Machine-learning estimates for real and hypothetical materials (not calculations):

an ML model of a dielectric-dependent hybrid+SOC run on SrZr₀.₂₅Ti₀.₇₅O₃/CaSn₀.₇₅Ge₀.₂₅O₃, strained to K₀.₅Na₀.₅NbO₃ (001) (remark: this method failed a lab check) finished: conduction band offset ΔEc (positive if lower in SrZr₀.₂₅Ti₀.₇₅O₃) = 0.33 eV
ML-r²SCAN+rVV10 with HSE06 band edges run on ordered Ga₀.₈₇₅Al₀.₁₂₅As (No. 216), Na in an interstitial position, under the most favorable growth conditions for the defect (remark: further charges may be stable) finished: defect formation enthalpy with the Fermi energy at midgap = 1.38 eV
ML-r²SCAN+rVV10 run on double-layer BiSiTe₃ (remark: this method failed a lab check) finished: work of separation = 0.272 J/m^2
ML-r2SCAN meta-GGA run on Al₂PtNiCa (No. 119) finished: predicted bandgap energy = 0.00 eV
ML-r²SCAN+rVV10 with HSE06 band edges run on P4₂/mnm MgF₂(110) on F4̄3m SiGe(110) finished: valence band offset ΔEv (positive if lower in SiGe) = -6.78 eV
ML-r²SCAN+rVV10 with HSE06 band edges run on Li8As2Te (Immm), Si on As's site, in the growth that favours it most (remark: further charges may be stable) finished: defect formation enthalpy with the Fermi energy at midgap = 0.74 eV
ML-r2SCAN meta-GGA run on Sr₅As₃O₁₂ (No. 2) finished: G = 31.3 GPa
ML-HSE06 hybrid DFT run on Mg₃Y₆O₂N₂Te₆F₂ (No. 2) finished: predicted bandgap energy = 2.10 eV
ML-r2SCAN meta-GGA run on PtTi₄Si₃ (No. 123) finished: predicted bandgap energy = 0.00 eV
ML-r²SCAN+rVV10 run on monolayer MoTe2 on Mo(111) finished: unrelaxed W_sep = 1.66 J/m^2
ML-r2SCAN meta-GGA run on Mn₂LuGe₂ (No. 139), neutral Ge monovacancy, in the germanium-rich limit finished: ΔEf = 2.21 eV
ML-r²SCAN with HSE06 band edges run on Al₂Ge₂O₇ (No. 15), Ca-on-Ge substitution (remark: further charges may be stable) finished: E(0/-1) - E_VBM = 1.93 eV
ML-r2SCAN meta-GGA run on Pt₂NiSc₃ (No. 62) finished: bare plasma frequency ωpl = 2.42 eV
ML-r2SCAN meta-GGA run on Tc₂Sn₂In₂Ba(011̄5) surface (No. 166) finished: electron work function = 3.70 eV
ML-r²SCAN+rVV10 run on R3m ZrCl₂(0001)/Fm3̄m CaO(100) (remark: this method failed a lab check) finished: work of separation = 0.31 J/m^2
ML-r²SCAN+rVV10 with HSE06 band edges run on R3̄c LaAlO₃(011̄2) on F4̄3m ScPtSb(110) finished: valence band offset ΔEv (positive if lower in ScPtSb) = -3.32 eV